Neural-network predictions (not first-principles results).

At the ML-r2SCAN+rVV10 with HSE06 band edges level, a tetragonal CuGaS$_2$ (101)/hexagonal ZrTe$_2$ (0001) stack shows a valence offset (film less substrate) of -0.47 eV.
According to ML-hybrid DFT (HSE06), Ca2Zn2(CN2)N2 in Pnma has a formation energy of -0.56 eV/atom.
According to ML-r2SCAN+U, C$_9$H$_{19}$NO$_7$ in P1 has an estimated band gap of 5.32 eV.
At the ML-r2SCAN+rVV10 with HSE06 band edges level, Fm-3m Au(111) on F-43m LiAlGe(110) (remark: this method failed a lab check) shows an electron barrier of 0.24 eV.
According to an ML model of a dielectric-dependent hybrid with spin–orbit coupling, PbZr$_{0.75}$Sn$_{0.25}$O$_3$/Ba$_{0.5}$Sr$_{0.5}$HfO$_3$, strained to BaHf$_{0.75}$Ti$_{0.25}$O$_3$ (001) (remark: this method failed a lab check) has a hole barrier from the first layer into the second of 1.07 eV.
According to ML-r2SCAN+rVV10, amorphous Co$_{0.46}$Te$_{0.3}$H$_{0.24}$ (ρ = 1.862 g/cm³) (remark: a learned potential made the glass) has a Young's modulus of 51.3 GPa.
According to ML-r2SCAN+rVV10 with HSE06 band edges, the hexagonal LaGa$_2$ (10-12)/vacancy-ordered double perovskite Cs$_2$ZrCl$_6$ (111) contact (remark: this method failed a lab check) has an electron barrier of 0.32 eV.
According to ML-r2SCAN+rVV10, La (001) deposited on CeO$_2$ (111) (remark: this method failed a lab check) has a work of separation of 2.35 J/m².
At the ML-r2SCAN+rVV10 with HSE06 band edges level, a NiSi$_2$ (110) contact to 1L-α-In$_2$Se$_3$ (octahedral In down) (remark: this method failed a lab check) shows an electron barrier of -0.37 eV.
At the ML model of the study of adsorption in HSE06 (starting from r2SCAN's structures) level, the (100) facet of NiPdSb$_4$ in P2/c shows an adsorption energy of H by HSE06 of 0.18 eV.
At the ML-hybrid DFT (HSE06) level, K$_2$Ti$_4$O$_9$ (potassium tetratitanate) in Fmmm shows an electronic permittivity of 3.67.
At the ML-r2SCAN with HSE06 band edges level, La$_3$In in contact with H-terminated diamond (110) (remark: this method failed a lab check) shows an electron barrier of 4.13 eV.